Estimates for ideal, clean interfaces

{"compound": "Au(001) on Sr-ended SrHfO3(010) (orthorhombic perovskite structure)", "method": "estimated r2SCAN+rVV10", "remark": "this method failed a lab check: a work of adhesion's change between two substrates", "ideal work of separation [J/m²]": 0.91}
{"compound": "body-centered cubic W(110)/skutterudite IrAs3(110)", "method": "estimated r2SCAN+rVV10", "remark": "this method failed a lab check: work of separation", "ideal work of separation [J/m²]": 3.29}
{"compound": "hexagonal close-packed Os(0001)/cubic Cs2PbCl6(111)", "method": "estimated r2SCAN+rVV10", "remark": "this method failed a lab check: work of separation", "ideal work of separation [J/m²]": 1.56}
{"compound": "TaN(10-11) (P-6m2)/hexagonal ZnS(10-10)", "method": "estimated r2SCAN+rVV10", "remark": "this method failed a lab check: work of separation", "ideal work of separation [J/m²]": 1.87}
{"compound": "rhombohedral Ga2O3(0001)/cubic GaSb(111)A", "method": "estimated r2SCAN+rVV10", "ideal work of separation [J/m²]": 0.76}
{"compound": "hexagonal Ti(0001)/ε-Ni3N(0001)", "method": "estimated r2SCAN+rVV10", "ideal work of separation [J/m²]": 6.21}
{"compound": "Cu3Au-type NbIr3(100)/ilmenite-type CaSnO3(0001)", "method": "estimated r2SCAN+rVV10", "remark": "this method failed a lab check: work of separation", "ideal work of separation [J/m²]": 1.18}
{"compound": "orthorhombic inverse perovskite Sr3SiO(010)/cubic CaTe(100)", "method": "estimated r2SCAN+rVV10", "ideal work of separation [J/m²]": 0.71}
{"compound": "CoAl(110)/rock salt-type NaCl(001)", "method": "estimated r2SCAN+rVV10", "remark": "this method failed a lab check: a work of adhesion's change between two substrates", "ideal work of separation [J/m²]": 0.32}
{"compound": "TiAl3-type NbGa3(101)/orthorhombic ZrGe2(010)", "method": "estimated r2SCAN+rVV10", "ideal work of separation [J/m²]": 2.84}
{"compound": "orthorhombic LaRh(010)/cubic TmAu(111)", "method": "estimated r2SCAN+rVV10", "ideal work of separation [J/m²]": 2.05}
{"compound": "hexagonal Ta4AlC3(0001)/triclinic HfZrO4(001) [baddeleyite (001)]", "method": "estimated r2SCAN+rVV10", "remark": "this method failed a lab check: work of separation", "ideal work of separation [J/m²]": 2.61}